At the ML-r2SCAN level, RbSc7N8 in R-3m shows a shear modulus μ of 107 GPa. According to ML-r²SCAN+rVV10, GdTeAt in Pmmn has a conduction-band effective mass of 2.76 m₀. According to ML-r²SCAN+rVV10 with HSE06 band edges, an Y vacancy (V_{Y}) in Y7As3Se6 in C2/m (remark: further charges may be stable) has a (0/−1) CTL above the VBM of 0.22 eV. According to ML-r2SCAN, AlPa4Se3 in I4/m has a predicted band gap of 0.00 eV.